Machine-learning estimates, not calculations

| formula | method | remark | ideal work of separation [J/m2] |
|---|---|---|---|
| Cmcm SrSn(010)/P21/m HfTe3(001) junction | ML-estimated r2SCAN+rVV10 | - | 0.97 |
| P63/mmc Pt2Si3(0001)/Pnma PdSi(111) junction | ML-estimated r2SCAN+rVV10 | - | 2.5 |
| Ibam Ti6Ge5(110) on Im-3m Mo(110) | ML-estimated r2SCAN+rVV10 | - | 4.34 |
| F-43m CuI(111)B/R3m Sb2TeSe2(0001) junction | ML-estimated r2SCAN+rVV10 | - | 0.28 |
| Zn(0001) coating on WC-terminated W2C(110) (ζ-Fe2N structure) | ML-estimated r2SCAN+rVV10 | this method has passed no lab check, and failed one on pairs that react | 2.68 |
| P63/mmc WS2(0001) on R-3m RbSmO2(0001) | ML-estimated r2SCAN+rVV10 | - | 0.27 |
| R-3m MoB2(10-11)/C2/m Y2Si2O7(010) junction | ML-estimated r2SCAN+rVV10 | this method failed a lab check: work of separation | 1.9 |
| R-3c LaAlO3(0001) on Pnma YFeO3(110) | ML-estimated r2SCAN+rVV10 | - | 3.95 |
| Pnma PtSi(011)/P4/mmm K2PtCl4(201) junction | ML-estimated r2SCAN+rVV10 | this method failed a lab check: work of separation | 0.47 |
| C2/m Pt3Si(10-1)/I4/mmm Sr3Ti2O7(001) junction | ML-estimated r2SCAN+rVV10 | this method failed a lab check: work of separation | 1.77 |
| Fm-3m Pt(110) on Fm-3m GeTe(100) | ML-estimated r2SCAN+rVV10 | this method failed a lab check: work of separation | 2.75 |
| Fm-3m Cu(110)/I4/mmm TiAl3(112) junction | ML-estimated r2SCAN+rVV10 | - | 3.31 |
| Cmcm Pd3Te2(021)/Fm-3m Rh(111) junction | ML-estimated r2SCAN+rVV10 | - | 2.81 |
| I4/m Ta4N5(001)/P42/mnm SnO2(100) junction | ML-estimated r2SCAN+rVV10 | this method failed a lab check: work of separation | 2.49 |
| P63/mcm Sc5Ge3(10-10) on F-43m AlAs(110) | ML-estimated r2SCAN+rVV10 | this method failed a lab check: work of separation | 2.06 |
| Pm-3m MgAg(110)/P6/mmm VB2(10-11) junction | ML-estimated r2SCAN+rVV10 | - | 2.39 |